Estimated by a model fitted to DFT

Pt2Ge3(100) (Pnma) on top of Ti2GaC(0001) (P6_3/mmc) by ML-estimated r2SCAN+rVV10 => interfacial work of separation 4.19 J m-2
TaB(001) (Cmcm) on top of Nb4N5(100) (I4/m) by ML-estimated r2SCAN+rVV10 => interfacial work of separation 3.24 J m-2